Machine-learning estimates, not calculations

| crystal | method | remark | work of separation W_sep [J m⁻²] |
|---|---|---|---|
| LaCuO2(01-12) on top of zirconium triselenide (101) | surrogate r2SCAN+rVV10 | - | 0.57 |
| P63/mmc Mg(0001) on P63/mmc GaS(0001) | surrogate r2SCAN+rVV10 | this method failed a lab check: work of separation | 0.27 |
| NbRu(101) on top of NbPd3(001) | surrogate r2SCAN+rVV10 | - | 4.54 |
| BaNbO3(100) on top of orthorhombic strontium zirconate (101) | surrogate r2SCAN+rVV10 | this method failed a lab check: work of separation | 2.89 |
| titanium aluminide (101) on top of cobalt monogermanide (100) | surrogate r2SCAN+rVV10 | - | 3.46 |
| cubic zirconia(111) on top of Ge2As2Te5(0001) | surrogate r2SCAN+rVV10 | - | 0.3 |
| YAg(110) on top of InGaN2(010) [wurtzite (10-10)] | surrogate r2SCAN+rVV10 | this method failed a lab check: work of separation | 2.92 |
| magnesium oxide (100) on top of iridium triarsenide (100) | surrogate r2SCAN+rVV10 | - | 0.37 |
| ZrMo2(100) on top of strontium molybdate (001) | surrogate r2SCAN+rVV10 | this method failed a lab check: work of separation | 2.47 |
| YPt3(100) on top of AlGaAs2(001) [zincblende (100)] | surrogate r2SCAN+rVV10 | this method failed a lab check: work of separation | 2.5 |
| P63/mmc Pm(0001) on Fm-3m La(111) | surrogate r2SCAN+rVV10 | - | 1.87 |
| P63/mmc Hf3Al3C5(0001) on Pm-3m ScRh3(100) | surrogate r2SCAN+rVV10 | - | 4.77 |
| nickel carbide (01-12) on top of tungsten disilicide (101) | surrogate r2SCAN+rVV10 | - | 4.32 |
| aluminum(110) on top of zinc(0001) | surrogate r2SCAN+rVV10 | - | 1.36 |
| P42/mnm RuO2(101) on I4/mcm CoSn2(110) | surrogate r2SCAN+rVV10 | - | 1.9 |
| MgTe2O5(001) on top of Gd3GaO6(110) | surrogate r2SCAN+rVV10 | - | 0.89 |
| silver indium selenide (110) on top of potassium iodide (100) | surrogate r2SCAN+rVV10 | - | 0.23 |
| La(001) on Li3PO4(110) (lithiophosphate structure) | surrogate r2SCAN+rVV10 | this method failed a lab check: a work of adhesion's change between two substrates | 0.52 |
| Bi3Se4(0001) on top of VRh3(100) | surrogate r2SCAN+rVV10 | - | 2.94 |
| Pm-3m VRh3(100) on P63/mmc Ta4AlC3(0001) | surrogate r2SCAN+rVV10 | - | 5.84 |
| iron platinum (001) on top of silver pertechnetate (001) | surrogate r2SCAN+rVV10 | this method failed a lab check: work of separation | 2.22 |
| yttrium phosphide (100) on top of TbZn(100) | surrogate r2SCAN+rVV10 | - | 1.85 |
| Pnma BaI2(100) on Fm-3m KBr(100) | surrogate r2SCAN+rVV10 | - | 0.18 |
| tungsten carbide (10-11) on top of RbSmS2(0001) | surrogate r2SCAN+rVV10 | this method failed a lab check: work of separation | 0.33 |